Rough figures, taken from calculations and perturbed at random.

Here the energy of segregation per defect for a Σ9(114) boundary in tungsten with oxygen occupying interstice 1 in a simulation cell 2 times the base size is given by approximate r2SCAN (Ansatz, on a learned potential's structure, coarse mesh) as -2.4 eV.
Property: upper bound for the barrier height of long-range 3-D migration; system: vacancy-assisted diffusion of substitutional beryllium on aluminum sites in Al₂O₃ (#12, θ-phase, charge state -4) (remark: The guest and the vacancy have formal charges of one sign, so they may repel, and be kept together only by the definition); approximate r²SCAN value: about 2.9 eV.
Next is the hydrogen-iron pair (Hᵢ–Fe_Ga) in α-GaN, where approximate HSE06 puts the binding energy (EF at the CBM, positive if bound) at 0.70 eV.
If you need the 3D migration barrier for Clᵢ diffusion in BeO (#186, wurtzite, charge state -1), approximate r²SCAN gives about 2.30 eV.
Going by approximate dielectric-dependent hybrid + SOC, the valence band discontinuity ΔEv (positive if higher in β-Al₁.₅In₀.₅O₃) for β-Al1.5In0.5O3/β-Al0.25Ga1.75O3 on β-Ga2O3(010) (remark: this method failed a lab check: barrier for holes) should be about -0.34 eV.
As for P migration by the interstitial mechanism in La2O3 (P-3m1, hexagonal, charge +5) (remark: The lowest form's or the saddle's largest moves, in the smaller cell and then in HSE06, add up to over 0.8 Å, so HSE06's value is less sure), the migration barrier within the (0 0 1) plane with approximate r²SCAN comes out at about 2.50 eV.
The entry for monolayer MoS2 on TiN(110) records the approximate r2SCAN+rVV10 unrelaxed interfacial cleavage energy as about 1.61 J/m².
Approximate r2SCAN+rVV10 with HSE06 band edges puts the conduction band discontinuity ΔEc (positive if higher in MoTe₂) for the hexagonal MoTe₂(0001)/trigonal Li₂CeN₂(0001) heterointerface at about -1.90 eV.
In approximate HSE06, the metastable charge-state transition level (7+/6+) referenced to the VBM associated with the carbon-carbon pair (C_O–C_O) in m-HfO₂ (remark: C_O–C_O(+6) may not be converged; a level of C_O–C_O may be missing) is about -0.34 eV.
In the case of the nitrogen-aluminum pair (N_O–Al_Sn) in rutile SnO₂ (#136) (remark: Al_Sn–N_O(+3) has rearranged away from the named sites), the charge-state transition level (4+/3+) under the CBM from approximate HSE06 is about 1.5 eV.
For the tin-lithium pair (Sn_Ga–Li_Ga) in β-Ga₂O₃ (#12), approximate PBE0 gives the charge-state transition level (0/−) referenced to the VBM as about 1.3 eV.
Approximate HSE06 | Bi in place of Ge or Si at the interface of Ge on Si0.25Ge0.75(001) (1.59×10¹⁴ per cm²) (remark: the alloy is an ordered stand-in) | segregation energy relative to bulk germanium | 0.0 eV
With approximate r²SCAN, the vacancy formation energy for vacancy-assisted diffusion of substitutional magnesium on titanium sites in Ti (#194, hcp) is about 2.45 eV.
At the approximate HSE06 level, the conduction band discontinuity ΔEc (positive if higher in Al₀.₅Ga₀.₅As) for the Al₀.₅Ga₀.₅As/GaAs(001) interface is 0.4 eV.
